ML-r²SCAN+rVV10 predicts that Hf(0001) on NbN(001) (remark: this method failed a lab check) has an interfacial cleavage energy of 3.4 J m⁻². ML-r²SCAN+rVV10 gives the (100) surface of K2AgP [Cmcm] a VBM depth below vacuum of 1.8 eV. ML-r²SCAN+rVV10 gives HfS2 monolayer/Au(111) a rigid work of separation of 0.5 J m⁻². ML-r²SCAN+rVV10 predicts that ZnPo [F-43m, cubic] (at 300 kelvin) has a monoisotopic lattice thermal conductivity of 11 W m-1 K-1.